Machine-learning estimates, not calculations

When Fm3̄m Th(100) covered by Pm3̄m NdB₆(111) is calculated with estimated r2SCAN+rVV10, the work of separation is 2.26 J/m².

We ran estimated r2SCAN+rVV10 on P6₃/mmc WSe₂(0001) covered by Fd3̄m Pd₁₃Te₃(111) (remark: this method failed a lab check: work of separation) and found that its work of separation is 0.97 J/m².

We ran estimated r2SCAN+rVV10 on F4̄3m InSb(100) covered by P6₃/mmc Mg(0001) (remark: this method failed a lab check: work of separation) and found that its work of separation is 0.9 J/m².

We ran estimated r2SCAN+rVV10 on F4̄3m ZnS(110) covered by Cmc2₁ Rb₂Se₃(010) and found that its work of separation is 0.29 J/m².